ML estimates for materials that may not exist (not calculations):

Formula	Symmetry	System	Theory	Remark	Result
C7H8Cl2Pt	C2/c	-	ML-r²SCAN and r²SCAN+rVV10	-	static dielectric constant 3.88
Ba2Nb2O7	Cmc2_1, #36	fluorine-for-oxygen substitution (FO)	ML-r²SCAN with HSE06 band edges	further charges may be stable	transition level above valence band (0/-1) 4.05 eV
fcc Cu(111)/tetragonal K2PdCl4(100) contact	-	-	ML-r²SCAN+rVV10 with HSE06 band edges	this method failed a lab check	electron barrier 1.08 eV
CsAgTm2O4	Cmcm, #63	-	ML-r2SCAN meta-GGA	-	formation energy -2.71 eV per atom
Sn8GeTe3O24	P6_3mc, #186	-	ML-r2SCAN meta-GGA	-	formation energy -1.56 eV per atom
Ba5Sb3F	I4/mcm, #140	at 300 kelvin	ML-r²SCAN+rVV10	-	isotopically pure lattice thermal conductivity 0.57 W/(m K)
SnHgSbF5	Cm	-	ML-HSE06 hybrid DFT	-	predicted band gap 2.55 eV
amorphous As76Al15Zr9 oxide	-	-	ML-r²SCAN+rVV10	a learned potential made the glass	Young's modulus 52.4 GPa
CaPtV2O8	P-3m1, #164	-	ML-r2SCAN meta-GGA	-	hole mass 2.31 m_e
InP(110)/VIr interface	-	-	ML-r²SCAN with HSE06 band edges	this method failed a lab check	electron barrier 0.31 eV
InGaP2(110)/SnP3 interface	-	-	ML-r2SCAN meta-GGA	-	interface energy 0.63 J/m²
a-SiO2/(Sc,Sr)Ox/a-HfO2 (Sc:Sr = 75:25 in the interlayer)	-	-	ML-r2SCAN meta-GGA	a learned potential made the glass; this method failed a lab check; the HfO2 is largely crystalline	threshold shift -0.453 V
TbCrSi	Pnma	-	ML-r2SCAN meta-GGA	-	bulk modulus 86 GPa
SrSF	C2/m	at 300 K	ML-r2SCAN meta-GGA	-	isotopically pure lattice thermal conductivity 4.0 W/(m K)
SrRe in contact with amorphous Al2O3	-	-	ML-r2SCAN meta-GGA	a learned potential made the glass; this method failed a lab check	effective work function 3.25 eV
P42/mnm MoO2(101) on I4/mmm Ba2ZrO4(001)	-	-	ML-r²SCAN+rVV10	this method failed a lab check	work of separation 1.46 J/m²